Surrogate-model predictions

Task: estimate the ML-r2SCAN result for substitutional S on the O sublattice diffusing with a O vacancy carrying total charge +2 in rhombohedral LiTaO3.
Answer: migration barrier 2.05 eV

Task: estimate the ML-r2SCAN result for mobile interstitial F in charge state -1 in TiO2 (rutile).
Answer: energy barrier for diffusion (excluding formation) 0.57 eV

Q: What does surrogate HSE06 give for Al on La's site next to As on La's site in A-type La2O3?
A: The binding energy of the pair in charge state 0 is 0.38 eV.

Q: What does surrogate HSE06 give for the nearest-neighbour configuration of Nb occupying one Zn site and one Al atom in place of a host Zn atom in zinc-blende ZnTe (remark: shallow levels aren't counted)?
A: The transition level above valence band (+1/0) is 1.51 eV.

Task: estimate the surrogate HSE06 result for substitutional arsenic on the hafnium sublattice paired with an extra, interstitial hydrogen atom in monoclinic HfO2 in P21/c.
Answer: binding energy of the pair in charge state -4 0.07 eV

Task: estimate the ML-HSE06 result for the C_Ga-Se_As pair in zinc-blende GaAs.
Answer: binding energy evaluated at the valence band's top -0.41 eV

Task: estimate the ML-HSE06 result for a C atom occupying an O site paired with substitutional Sc on the Be sublattice in wurtzite BeO.
Answer: binding energy (positive if they attract) (C_O(+2) + Sc_Be(+1) → C_O–Sc_Be(+3)) -0.26 eV

Task: estimate the estimated HSE06 result for Sn substituting for Mo adjacent to Sc at a site normally held by Mo in 2H-MoS2 in P63/mmc.
Answer: binding energy for E_F pinned at mid-gap -0.3 eV